Surrogate-model predictions

{"compound": "Gd3GaO6(110) [Cmc21]/Ag2ZnSiO4(010) [Pc] interface", "method": "ML-r2SCAN+rVV10", "W_sep [J m⁻²]": 1.83}
{"compound": "BeS(100) [F-43m]/ZnWO4(010) [P2/c] interface", "method": "ML-r2SCAN+rVV10", "W_sep [J m⁻²]": 1.59}
{"compound": "P-3m1 Sb2Te(0001) on R-3m RbNdO2(0001)", "method": "ML-r2SCAN+rVV10", "remark": "this method failed a lab check: work of separation", "W_sep [J m⁻²]": 0.33}
{"compound": "WSi2(001) [I4/mmm]/Pd5B2(201) [C2/c] interface", "method": "ML-r2SCAN+rVV10", "W_sep [J m⁻²]": 3.65}
{"compound": "NbAs(103) [I41md]/SrCaSi(100) [Pnma] interface", "method": "ML-r2SCAN+rVV10", "remark": "this method failed a lab check: work of separation", "W_sep [J m⁻²]": 1.14}
{"compound": "FePt(001) [P4/mmm]/OsSi(100) [P213] interface", "method": "ML-r2SCAN+rVV10", "remark": "this method failed a lab check: work of separation", "W_sep [J m⁻²]": 4.32}
{"compound": "Pt3Te4(0001) [R-3m]/Pd7Se4(010) [P21212] interface", "method": "ML-r2SCAN+rVV10", "W_sep [J m⁻²]": 1.25}
{"compound": "Mg(10-11) [P63/mmc]/ScSe(100) [Fm-3m] interface", "method": "ML-r2SCAN+rVV10", "W_sep [J m⁻²]": 0.77}
{"compound": "Y2BiO2(101) [I4/mmm]/CdP2(100) [Pna21] interface", "method": "ML-r2SCAN+rVV10", "remark": "this method failed a lab check: work of separation", "W_sep [J m⁻²]": 0.84}
{"compound": "Y2BiO2(001) [I4/mmm]/VN(100) [Fm-3m] interface", "method": "ML-r2SCAN+rVV10", "W_sep [J m⁻²]": 1.99}
{"compound": "Pd(111) [Fm-3m]/Mo3Ga(100) [Pm-3n] interface", "method": "ML-r2SCAN+rVV10", "W_sep [J m⁻²]": 4.55}
{"compound": "In(110) [I4/mmm]/Co2MnSi(111) [Fm-3m] interface", "method": "ML-r2SCAN+rVV10", "W_sep [J m⁻²]": 2.87}
{"compound": "P42/mnm MnO2(100) on P21/c As2S3(010)", "method": "ML-r2SCAN+rVV10", "W_sep [J m⁻²]": 0.51}
{"compound": "TaAs(001) [I41md]/La(110) [Fm-3m] interface", "method": "ML-r2SCAN+rVV10", "W_sep [J m⁻²]": 3.43}
{"compound": "Co2MnSi(211) [Fm-3m]/NaCl(100) [Fm-3m] interface", "method": "ML-r2SCAN+rVV10", "remark": "this method failed a lab check: work of separation", "W_sep [J m⁻²]": 0.54}
{"compound": "TaSi2(0001) [P6422]/SrCl2(111) [Fm-3m] interface", "method": "ML-r2SCAN+rVV10", "remark": "this method failed a lab check: work of separation", "W_sep [J m⁻²]": 1.06}
{"compound": "ScB12(111) [Fm-3m]/PrHg(111) [Pm-3m] interface", "method": "ML-r2SCAN+rVV10", "W_sep [J m⁻²]": 3.42}
{"compound": "Ru(0001) [P63/mmc]/TiO2(101) [I41/amd] interface", "method": "ML-r2SCAN+rVV10", "remark": "this method failed a lab check: work of separation", "W_sep [J m⁻²]": 1.33}
{"compound": "P-3m1 Ag2F(01-11) on I41/a CaZnF4(112)", "method": "ML-r2SCAN+rVV10", "remark": "this method failed a lab check: work of separation", "W_sep [J m⁻²]": 0.73}
{"compound": "Tl(0001) [P63/mmc]/PtSn(10-10) [P63/mmc] interface", "method": "ML-r2SCAN+rVV10", "W_sep [J m⁻²]": 1.3}
{"compound": "Pt2Si(100) [I4/mmm]/PrB6(111) [Pm-3m] interface", "method": "ML-r2SCAN+rVV10", "W_sep [J m⁻²]": 2.06}
{"compound": "interface between Pd(001) and PbWO4(101) (scheelite type)", "method": "ML-r2SCAN+rVV10", "remark": "this method failed a lab check: a work of adhesion's change between two substrates", "W_sep [J m⁻²]": 0.91}
{"compound": "K(111) [Im-3m]/NiSi2(111) [Fm-3m] interface", "method": "ML-r2SCAN+rVV10", "W_sep [J m⁻²]": 1.09}
{"compound": "ScAl3N4(010) [Cm] [wurtzite (11-20)]/GeO2(10-10) [P3121] interface", "method": "ML-r2SCAN+rVV10", "W_sep [J m⁻²]": 2.91}